Estimates, from a fitted model

# ML-estimated bandgap [electron volts]; ML-estimated Debye characteristic temperature [K]
Li0.6Cu1.4ZnGeSe4 | 1.5, 261
Ba3Ag2Si2S8 | 3.2, 242
Sr2MgSb2 | 1.2, 226
MnSeP | 1.3, 305
Ag3LaK2Te4 | 1.5, 160
MgAsLaO5 | 5.3, 450
Ba0.95Sr0.05F2 | 10.4, 284
Fe2.7Mn0.3P2O8 | 2.8, 506
Re2MnO6 (P321) | 0.55, 453
O7Sb2V2 | 1.5, 345
EuH7O4 | 3.2, 356
Cs2SrGe2Se6 | 2.2, 150
KSiAsS5 | 2.6, 231
Pb0.81Sr0.19S | 1.2, 210
GdLaO3 | 5.6, 384
GaNaSe2 | 2.9, 207